Surrogate-model predictions

{"compound": "P63/mcm Hf5Si3(0001) grown on R-3m MgAl2Se4(0001)", "method": "ML-r2SCAN+rVV10", "remark": "this method failed a lab check: work of separation", "W_sep [J m-2]": 0.8}
{"compound": "Fddd TiSi2(111) grown on Fm-3m Al(100)", "method": "ML-r2SCAN+rVV10", "W_sep [J m-2]": 1.9}
{"compound": "Fm-3m HgPo(100) grown on Fd-3m HfMo2(100)", "method": "ML-r2SCAN+rVV10", "W_sep [J m-2]": 3.1}
{"compound": "P21 AsS2(100) grown on P4/nmm Ba2OTe(001)", "method": "ML-r2SCAN+rVV10", "W_sep [J m-2]": 0.4}
{"compound": "I4/mcm Pt3Ge(112) on Fm-3m PbTe(110)", "method": "ML-r2SCAN+rVV10", "remark": "this method failed a lab check: work of separation", "W_sep [J m-2]": 1.5}
{"compound": "R-3 Mo3Te4(11-20) grown on P63/mmc Ru(10-10)", "method": "ML-r2SCAN+rVV10", "W_sep [J m-2]": 2.4}
{"compound": "P-6m2 WC(11-20) grown on Pnma YScO3(100)", "method": "ML-r2SCAN+rVV10", "remark": "this method failed a lab check: work of separation", "W_sep [J m-2]": 1.8}
{"compound": "P63/mmc WSe2(0001) on Cmcm InVO4(010)", "method": "ML-r2SCAN+rVV10", "W_sep [J m-2]": 0.4}
{"compound": "Ir(111) deposited on NaF(001)", "method": "ML-r2SCAN+rVV10", "remark": "this method failed a lab check: a work of adhesion's change between two substrates", "W_sep [J m-2]": 0.5}
{"compound": "Pnma Ir2Si(100) on I4/mcm Ta2Ni(101)", "method": "ML-r2SCAN+rVV10", "W_sep [J m-2]": 6}
{"compound": "Pm-3m KMgF3(110) grown on Pnma Bi2S3(100)", "method": "ML-r2SCAN+rVV10", "W_sep [J m-2]": 0.5}
{"compound": "Fm-3m CaF2(111) grown on Fm-3m CsH(100)", "method": "ML-r2SCAN+rVV10", "W_sep [J m-2]": 0.3}
{"compound": "P63/mcm Nb5N6(10-10) grown on P63/m Nb3Se4(10-10)", "method": "ML-r2SCAN+rVV10", "W_sep [J m-2]": 2}
{"compound": "C2/m Al2O3(100) grown on P4/nmm BaZrN2(001)", "method": "ML-r2SCAN+rVV10", "W_sep [J m-2]": 0.7}